Surrogate-model predictions

formula  method  remark  interface separation energy [J m⁻²]
P21/m Pt6Si5(001) on P63/mmc GaS(0001)  surrogate r2SCAN+rVV10  this method failed a lab check: work of separation  0.92
trigonal SiTe$_{2}$(01$\bar{1}$1)/cubic HfB$_{12}$(100)  surrogate r2SCAN+rVV10  -  1.49
cubic YSe(100)/monoclinic HfTe$_{3}$(001)  surrogate r2SCAN+rVV10  -  1.21
orthorhombic Nb$_{5}$B$_{6}$(010)/tetragonal CoPt(001)  surrogate r2SCAN+rVV10  -  4.54